Machine-learning estimates, not calculations

1. 2H-MoS2, Al–vacancy complex (AlMo–VS): ML-HSE06 binding energy (positive if they attract) (between neutral defects) 0.59 eV
2. 2H-WSe2 (space group P63/mmc), F on Se's site next to Ta on W's site: ML-HSE06 binding energy (positive if they attract) (F_Se(0) + Ta_W(-1) → F_Se–Ta_W(-1)) 0.47 eV
3. rutile GeO2 (space group No. 136), S–Cu complex (S_O–Cu_i): ML-HSE06 (remark: shallow levels aren't counted) transition level above valence band (+3/+2) 0.35 eV
4. zircon-type ZrSiO4, Ca–Li complex (CaZr–LiSi): estimated HSE06 binding energy (positive if they attract) (Ca_Zr(-2) + Li_Si(-2) → Ca_Zr–Li_Si(-4)) -0.97 eV
5. zinc-blende GaAs (space group F-43m), Y on Ga's site next to interstitial Cu: estimated HSE06 binding energy (positive if they attract) (Fermi level at the valence band's top) 0.19 eV
6. diamond cubic Si, Ag–O complex (Ag_Si–O_i): ML-estimated HSE06 (remark: shallow levels aren't counted) transition level above valence band (+1/0) 0.3 eV
7. HfZrO4 (space group Pc), Mg on Zr's site next to N on O's site, an ordered alloy: ML-predicted HSE06 binding energy (positive if they attract) (Mg_Zr(-2) + N_O(+4) → Mg_Zr–N_O(+2)) 2.96 eV
8. 2H-WS2, Li in an interstitial position complexed with vanadium in an interstitial position: estimated HSE06 (remark: shallow levels aren't counted) transition level above valence band (+2/+1) 0.77 eV
9. zinc-blende ZnSe, Mg–W complex (MgZn–WZn): estimated HSE06 binding energy (positive if they attract) (Fermi level at the conduction band's bottom) 0.06 eV
10. Ge (space group No. 227), vacancy-mediated Ru diffusion on the Ge sublattice, diamond-cubic, q = 0: surrogate r2SCAN migration barrier 1.51 eV
11. AlN (space group No. 186), Mo hopping between interstitial positions, wurtzite, q = +3: ML-estimated HSE06 migration barrier 2.16 eV
12. TaC (space group No. 225), vacancy-mediated Y diffusion on the Ta sublattice, rock-salt: surrogate r2SCAN migration barrier 4.95 eV
13. rutile SnO2 (space group No. 136), C–vacancy complex (CO–VSn): ML-estimated HSE06 binding energy (positive if they attract) (C_O(+5) + v_Sn(0) → C_O–v_Sn(+5)) 6.45 eV
14. Si2N2O (space group Cmc21), F on O's site next to Zr on Si's site: ML-estimated HSE06 binding energy (positive if they attract) (F_O(+1) + Zr_Si(0) → F_O–Zr_Si(+1)) 0.82 eV
15. 4H-SiC (space group No. 186), Ni in an interstitial position complexed with vanadium in an interstitial position: ML-HSE06 (remark: shallow levels aren't counted) transition level above valence band (+3/+2) 0.46 eV
16. InGaZnO4 (space group No. 10), Sc–Si complex (ScIn–SiIn), an ordered alloy: surrogate HSE06 binding energy (positive if they attract) (Sc_In(0) + Si_In(+1) → Sc_In–Si_In(+1)) 0.12 eV
17. wurtzite GaN (space group P63mc), C on N's site next to interstitial N: ML-HSE06 (remark: shallow levels aren't counted) transition level above valence band (+3/+2) 0.4 eV
18. zinc-blende SiGe (space group F-43m), Sb on Si's site next to interstitial Na, an ordered alloy: ML-predicted HSE06 binding energy (positive if they attract) (Fermi level at the valence band's top) -0.28 eV
19. rhombohedral LaAlO3, Fe–W complex (FeAl–WLa): surrogate HSE06 (remark: shallow levels aren't counted) transition level below conduction band (+2/+1) 2.4 eV
20. cubic Sc2O3 (space group Ia-3), As on Sc's site next to interstitial Na: ML-estimated HSE06 binding energy (positive if they attract) (Fermi level at the conduction band's bottom) 1.59 eV
21. cubic CdTe, Ti–Te complex (Ti_Cd–Te_i): surrogate HSE06 binding energy (positive if they attract) (Ti_Cd(+2) + Te_i(0) → Ti_Cd–Te_i(+2)) 0.42 eV
22. CuAu-type In0.5Ga0.5As, Mn–Si complex (MnIn–SiAs), an ordered alloy: ML-predicted HSE06 (remark: shallow levels aren't counted) transition level above valence band (0/-1) 0.06 eV
23. anatase TiO2 (space group I41/amd), Mg on Ti's site next to interstitial Ni: ML-estimated HSE06 (remark: shallow levels aren't counted) transition level above valence band (-1/-2) 3.47 eV
24. InP (space group No. 216), vacancy-mediated Na diffusion on the In sublattice, zinc-blende, q = -5: ML-r2SCAN migration barrier 1.74 eV
25. baddeleyite-type HfO2, Li–Ni complex (Li_Hf–Ni_i): ML-predicted HSE06 (remark: shallow levels aren't counted) transition level above valence band (-1/-2) 3.15 eV
26. HfSiO4 (space group No. 141), Be–Ga complex (BeSi–GaSi): ML-estimated HSE06 binding energy (positive if they attract) (Be_Si(+1) + Ga_Si(0) → Be_Si–Ga_Si(+1)) 0.82 eV
27. ZnO (space group No. 186), vacancy-mediated Lu diffusion on the Zn sublattice, wurtzite, q = -1: surrogate HSE06 migration barrier 1.41 eV
28. C (space group Fd-3m), Al on C's site next to interstitial N: ML-estimated HSE06 (remark: shallow levels aren't counted) transition level above valence band (+2/+1) 0.08 eV
29. tetragonal SrTiO3 (space group No. 140), F in an interstitial position complexed with vanadium in an interstitial position: surrogate HSE06 binding energy (positive if they attract) (F_i(-1) + vanadium_i(+2) → F_i–vanadium_i(+1)) 0.3 eV
30. h-BN (space group P63/mmc), Be on B's site next to interstitial O: ML-estimated HSE06 (remark: shallow levels aren't counted) transition level above valence band (0/-1) 1.84 eV
31. YOF (space group No. 166), Si hopping between interstitial positions, rhombohedral, q = 0: estimated r2SCAN migration barrier 1.42 eV
32. beta-Ga2O3 (space group No. 12), As–Si complex (AsO–SiGa): estimated HSE06 (remark: shallow levels aren't counted) transition level above valence band (+1/0) 2.14 eV